Predictions of a model fitted to DFT for known or invented materials (not calculations):

crystal  functional  remark  Young modulus [GPa]
amorphous Zr76Ti24 oxynitride with 42% N  ML-r2SCAN+rVV10  a learned potential made the glass  152
a-Ga24Ge6Sb26Si44  ML-r2SCAN+rVV10  a learned potential made the glass  74
a-In18P20Te62  ML-r2SCAN+rVV10  a learned potential made the glass  22.8
a-Ge34Sb7Te59  ML-r2SCAN+rVV10  a learned potential made the glass  24.4